| compound | space group | functional | direct absorption edge (α = 1 μm⁻¹) [eV] |
|---|---|---|---|
| Na12Pu9Np3MnS26 | R-3m | ML-r2SCAN+rVV10 shifted to the HSE06 gap | 1.8 |
| Tl3NaFeI6 | C2/m | ML-r2SCAN+U+rVV10 shifted to the HSE06 gap | 3.2 |
| BaCa8As6 | R-3 | ML-r2SCAN+rVV10 shifted to the HSE06 gap | 2.3 |
| tetragonal K3YSe2S7 | P-4, #81 | ML-r2SCAN+rVV10 shifted to the HSE06 gap | 2.8 |
| tetragonal K2NbI4Br2 | I4/mmm, #139 | ML-r2SCAN+rVV10 shifted to the HSE06 gap | 1.9 |
| monoclinic MgFe3Cu3SnO12 | P2_1/c, #14 | ML-r2SCAN+U shifted to the HSE06 gap | 1.7 |
| CsNaMg2As2 | P4mm | ML-r2SCAN+rVV10 shifted to the HSE06 gap | 1.7 |
| ZrMnO4 | Pmm2 | ML-r2SCAN shifted to the HSE06 gap | 2.9 |
| orthorhombic YSrTiS4 | Imma, #74 | ML-r2SCAN shifted to the HSE06 gap | 2.0 |
| rhombohedral Zr4Ge(NbO4)6 | R3, #146 | ML-r2SCAN+U shifted to the HSE06 gap | 4.0 |
| rhombohedral SrNi2V2O8 | R-3, #148 | ML-r2SCAN+U shifted to the HSE06 gap | 4.3 |
| monoclinic CdMg2Br6 | C2/m, #12 | ML-r2SCAN+rVV10 shifted to the HSE06 gap | 4.7 |
| monoclinic antimony pentafluoride (SbF5) | Cc, #9 | ML-r2SCAN+rVV10 shifted to the HSE06 gap | 6.5 |
| monoclinic CaBiZnO5 | P2_1/c, #14 | ML-r2SCAN+U shifted to the HSE06 gap | 2.4 |
| triclinic C5H5GeN5O3 | P-1, #2 | ML-r2SCAN+rVV10 shifted to the HSE06 gap | 4.3 |
| triclinic C14H20O2 | P-1, #2 | ML-r2SCAN+rVV10 shifted to the HSE06 gap | 4.9 |
| orthorhombic sodium tetrabromogallate (NaGaBr4) | Cmcm, #63 | ML-r2SCAN+rVV10 shifted to the HSE06 gap | 4.7 |
| monoclinic B12H9ClN2O4S | C2/c, #15 | ML-r2SCAN+rVV10 shifted to the HSE06 gap | 4.7 |
| monoclinic Sr3CaB8O16 | P2, #3 | ML-r2SCAN shifted to the HSE06 gap | 7.5 |
| Na2FeAlO4 | Pc | ML-r2SCAN+U shifted to the HSE06 gap | 4.6 |
| GeSbO2At | P21/m | ML-r2SCAN+rVV10 shifted to the HSE06 gap | 2.2 |
| orthorhombic RaTa2MnF14 | Pmmn, #59 | ML-r2SCAN+rVV10 shifted to the HSE06 gap | 5.8 |
| tetragonal Ra5PtSe4 | I4/mmm, #139 | ML-r2SCAN+rVV10 shifted to the HSE06 gap | 2.2 |
| triclinic Ba5Zn3Si11O30 | P-1, #2 | ML-r2SCAN shifted to the HSE06 gap | 6.6 |